# Estimates from a network trained on simulations (not first-principles results)

## Na₃Sr₈As₆Pt₃Au₁₄ (C2/m, #12)
ML-r2SCAN+rVV10 results
formation energy from the elements: -0.8 eV atom⁻¹

## Ca2SiSe4 (Pnma), Li on Ca's site
ML-DD-RSH-CAM results
remark: further charges may be stable
transition level ε(1-/0) measured from the VBM: 1.0 eV